# Approximate values from a learned model for materials that may not exist

ML-PBEsol run on CdLa3 in Pc, monoclinic finished: bulk modulus K = 33.9 GPa
ML-r²SCAN+U run on AlBiSr2O6 in P-1, triclinic finished: effective mass (holes) = 2.06 m₀
ML-r²SCAN+rVV10 run on amorphous Ga63Mg37 oxynitride with 30% N (remark: a learned potential made the glass) finished: density = 4.47 g/cc
an ML model of a dielectric-dependent hybrid+SOC run on junction between LaIn0.75Al0.25O3 and SrZrO3 grown on SrTiO3(001) (remark: this method failed a lab check) finished: electron barrier from LaAl0.25In0.75O3 into SrZrO3 = -0.25 eV
ML-r²SCAN+rVV10 run on In2LiAgTe2Po2 in I4/mmm, tetragonal finished: estimated bandgap = 0.00 eV
ML-HSE06 run on RaSrZr2O6 in I4mm (remark: without LO-TO splitting) finished: ω_max(Γ) = 791 cm⁻¹
ML-r²SCAN+rVV10 run on TmRbTe2(01-12) surface in R-3m, rhombohedral finished: surface energy per unit area = 0.45 J m⁻²
an ML model of a learned potential run on Al21.1Si12Ta3.3O63.7 glass finished: density = 3.15 g/cc